ML estimates for real and hypothetical materials:

Task: estimate the ML-r2SCAN+rVV10 result for Fm-3m LaTe(100) on P63/mmc MoSe2(0001), fit 2 (remark: this method failed a lab check).
Answer: work of separation 0.65 J/m²

Q: What does ML-r2SCAN+rVV10 give for P6/mmm LaCu2(10-10) on I4/mcm CsN3(112) (remark: this method failed a lab check)?
A: The work of separation is 0.69 J/m².

Task: estimate the ML-r2SCAN+rVV10 result for the Te(10-10) [P3<sub>1</sub>21]/Nd<sub>2</sub>S<sub>3</sub>(101) [Pnma] interface (remark: this method failed a lab check).
Answer: work of separation 0.44 J/m²

Task: estimate the ML-r2SCAN+rVV10 result for the HfIr<sub>3</sub>(100) [Pm-3m]/BaNb<sub>4</sub>O<sub>6</sub>(001) [P4/mmm] interface (remark: this method failed a lab check).
Answer: work of separation 2.78 J/m²

Task: estimate the ML-r2SCAN+rVV10 result for the YAg(110) [Pm-3m]/Cs(110) [Im-3m] interface (remark: this method failed a lab check).
Answer: work of separation 0.62 J/m²

Q: What does ML-r2SCAN+rVV10 give for the InP(110) [F-43m]/ZnS(110) [F-43m] interface (remark: this method failed a lab check)?
A: The work of separation is 0.88 J/m².

Task: estimate the ML-r2SCAN+rVV10 result for the ZnSnAs<sub>2</sub>(100) [I-42d]/BeSe(100) [F-43m] interface (remark: this method failed a lab check).
Answer: work of separation 0.87 J/m²

Q: What does ML-r2SCAN+rVV10 give for the TiSi<sub>2</sub>(111) [Fddd]/BiVO<sub>4</sub>(010) [C2/c] interface (remark: this method failed a lab check)?
A: The work of separation is 1.04 J/m².

Q: What does ML-r2SCAN+rVV10 give for the ZrSiO<sub>4</sub>(100) [I4<sub>1</sub>/amd]/SrTiO<sub>3</sub>(110) [Pm-3m] interface (remark: this method failed a lab check)?
A: The work of separation is 2.12 J/m².

Task: estimate the ML-r2SCAN+rVV10 result for the MgAs<sub>4</sub>(100) [P4<sub>1</sub>2<sub>1</sub>2]/CaMoO<sub>4</sub>(112) [I4<sub>1</sub>/a] interface (remark: this method failed a lab check).
Answer: work of separation 0.54 J/m²

Q: What does ML-r2SCAN+rVV10 give for Fm-3m Pt(100) on R-3m KYS2(0001), fit 4 (remark: this method failed a lab check)?
A: The work of separation is 0.56 J/m².

Q: What does ML-r2SCAN+rVV10 give for Fm-3m VN(100) on Fm-3m PbTe(110) (remark: this method failed a lab check)?
A: The work of separation is 0.63 J/m².

Task: estimate the ML-r2SCAN+rVV10 result for the BaAu<sub>2</sub>O<sub>4</sub>(112) [I4<sub>1</sub>/a]/LaOS(201) [Cmce] interface (remark: this method failed a lab check).
Answer: work of separation 1.95 J/m²

Q: What does ML-r2SCAN+rVV10 give for the Ba<sub>2</sub>OTe(001) [P4/nmm]/HfSi(110) [Pnma] interface (remark: this method failed a lab check)?
A: The work of separation is 0.75 J/m².

Q: What does ML-r2SCAN+rVV10 give for the InP(110) [F-43m]/CuBSe<sub>2</sub>(110) [I-42d] interface (remark: this method failed a lab check)?
A: The work of separation is 0.63 J/m².

Task: estimate the ML-r2SCAN+rVV10 result for the La<sub>2</sub>O<sub>2</sub>Te(101) [I4/mmm]/CaH<sub>2</sub>(100) [Pnma] interface (remark: this method failed a lab check).
Answer: work of separation 0.66 J/m²

Task: estimate the ML-r2SCAN+rVV10 result for the Ga<sub>4</sub>GeO<sub>8</sub>(001) [C2/m]/TiO<sub>2</sub>(112) [I4<sub>1</sub>/amd] interface, lattice match 2 (remark: this method failed a lab check).
Answer: work of separation 1.58 J/m²

Q: What does ML-r2SCAN+rVV10 give for the TiRe(100) [Pm-3m]/Ti<sub>2</sub>AlC(0001) [P6<sub>3</sub>/mmc] interface (remark: this method failed a lab check)?
A: The work of separation is 5.68 J/m².

Q: What does ML-r2SCAN+rVV10 give for Pnma ZrPtGe(001) on I4/mcm Nb5Si3(100) (remark: this method failed a lab check)?
A: The work of separation is 3.87 J/m².

Task: estimate the ML-r2SCAN+rVV10 result for R-3m Sb(0001) on Fm-3m GeTe(100) (remark: this method failed a lab check).
Answer: work of separation 0.43 J/m²

Q: What does ML-r2SCAN+rVV10 give for Fm-3m Rb2Se(110) on R-3 ZnPtF6(01-12) (remark: this method failed a lab check)?
A: The work of separation is 0.83 J/m².

Q: What does ML-r2SCAN+rVV10 give for the CaZrO<sub>3</sub>(010) [Pnma]/KH(100) [Fm-3m] interface (remark: this method failed a lab check)?
A: The work of separation is 1.61 J/m².

Q: What does ML-r2SCAN+rVV10 give for the Ni<sub>3</sub>C(01-12) [R-3c]/YNbO<sub>4</sub>(010) [C2/c] interface (remark: this method failed a lab check)?
A: The work of separation is 1.42 J/m².

Task: estimate the ML-r2SCAN+rVV10 result for the ThIr<sub>5</sub>(0001) [P6/mmm]/Ba<sub>2</sub>TiSi<sub>2</sub>O<sub>8</sub>(100) [P4bm] interface (remark: this method failed a lab check).
Answer: work of separation 1.40 J/m²

Task: estimate the ML-r2SCAN+rVV10 result for the CdBr<sub>2</sub>(0001) [P6<sub>3</sub>mc] [4H polytype]/Ba<sub>2</sub>OTe(001) [P4/nmm] interface, lattice match 2 (remark: this method failed a lab check).
Answer: work of separation 0.22 J/m²

Task: estimate the ML-r2SCAN+rVV10 result for the Ir(110) [Fm-3m]/BaSnO<sub>3</sub>(100) [Pm-3m] interface, lattice match 4 (remark: this method failed a lab check).
Answer: work of separation 2.31 J/m²

Q: What does ML-r2SCAN+rVV10 give for the IrO<sub>2</sub>(110) [P4<sub>2</sub>/mnm]/WC(11-20) [P-6m2] interface (remark: this method failed a lab check)?
A: The work of separation is 3.98 J/m².

Task: estimate the ML-r2SCAN+rVV10 result for Fm-3m LiCl(100) on P-3m1 Ge2Sb2Te5(0001) (remark: this method failed a lab check).
Answer: work of separation 0.22 J/m²

Q: What does ML-r2SCAN+rVV10 give for the MoP(0001) [P-6m2]/LaAlO<sub>3</sub>(0001) [R-3c] interface, lattice match 3 (remark: this method failed a lab check)?
A: The work of separation is 1.60 J/m².

Task: estimate the ML-r2SCAN+rVV10 result for the Pt<sub>2</sub>Si(101) [I4/mmm]/MoS<sub>2</sub>(0001) [P6<sub>3</sub>/mmc] interface (remark: this method failed a lab check).
Answer: work of separation 0.73 J/m²

Q: What does ML-r2SCAN+rVV10 give for the Mg<sub>2</sub>NF(001) [I4<sub>1</sub>/amd]/BiNbO<sub>4</sub>(010) [Pnna] interface (remark: this method failed a lab check)?
A: The work of separation is 0.88 J/m².

Q: What does ML-r2SCAN+rVV10 give for the TbTe(100) [Fm-3m]/CaS(100) [Fm-3m] interface (remark: this method failed a lab check)?
A: The work of separation is 0.51 J/m².